Estimated by a model fitted to DFT

* wurtzite GaN (P63mc), one Cl atom in place of a host N atom with the Ga vacancy as its nearest neighbour: ML-estimated HSE06 (remark: shallow levels aren't counted) ε(+1/0) referenced to the valence band edge 1.01 eV
* 4H-SiC (P63mc), As on Si's site next to Cl on Si's site: estimated HSE06 (remark: shallow levels aren't counted) transition level above valence band (0/-1) 2.74 eV
* monoclinic HfO2, substitutional Li on the Hf sublattice beside Be substituting for Hf: ML-HSE06 (remark: shallow levels aren't counted) ε(+1/0) − E_V 0.65 eV
* wurtzite AlN, C_Al-Ca_Al complex: estimated HSE06 (remark: shallow levels aren't counted) location of ε(0/-1) above the valence band edge 4.47 eV
* bixbyite In2O3 (Ia-3), nearest-neighbour configuration of the P-on-O substitution and an empty In lattice site: ML-predicted HSE06 (remark: shallow levels aren't counted) location of ε(+2/+1) above the valence band edge 2.31 eV
* beta-Ga2O3 (C2/m), Li_Ga-Re_Ga pair: estimated HSE06 (remark: shallow levels aren't counted) location of ε(+2/+1) above the valence band edge 1.64 eV
* α-Al2O3, beryllium interstitial beside iron on the aluminum site: estimated HSE06 (remark: shallow levels aren't counted) +1/0 charge-state transition energy above the VBM 6.05 eV
* α-quartz SiO2, N on O's site next to Sr on Si's site: estimated HSE06 (remark: shallow levels aren't counted) thermodynamic +2/+1 level above the valence band 1.37 eV
* monoclinic ZrO2, interstitial Co next to interstitial F: ML-estimated HSE06 (remark: shallow levels aren't counted) thermodynamic charge transition level (+2/+1) from the valence band 1.35 eV
* silicon, substitutional palladium on the silicon sublattice next to tin on the silicon site: ML-predicted HSE06 (remark: shallow levels aren't counted) transition level for 0/-1 relative to the VBM 0.97 eV